Surrogate-model predictions

Compound, Symmetry, Case, Method, Result
polar orthorhombic hafnium(IV) oxide, #29, strontium–potassium complex (Sr_{Hf}–K_{i}), surrogate HSE06, binding energy (positive if they attract) (Sr_Hf(-2) + K_i(-1) → Sr_Hf–K_i(-3)) 0.3 eV
4H-carborundum, -, silicon–vacancy complex (SiC–VSi), ML-predicted HSE06, binding energy (positive if they attract) (Fermi level at the conduction band's bottom) 2.04 eV